Properties predicted by machine learning for possibly hypothetical materials (not simulated directly).

## cubic cadmium selenide (110)/MgB9N (0001)
ML-r²SCAN+rVV10 with HSE06 band edges results
valence band offset (CdSe relative to MgB9N): -0.7 eV

## β-Al0.5Ga1.5O3/β-Al0.5In0.25Ga1.25O3 on β-AlGaO3(−201)
an ML model of a dielectric-dependent hybrid+SOC results
remark: this method failed a lab check
valence band offset (β-Al0.5Ga1.5O3 relative to β-Al0.5In0.25Ga1.25O3): -0.2 eV

## HfGeO4 (P2_12_12_1)
ML-r2SCAN results
estimated bandgap: 4.6 eV

## SrTl (100) deposited on ilmenite-type calcium stannate (01-12)
ML-r²SCAN+rVV10 results
remark: this method failed a lab check
work of separation: 1.6 J m-2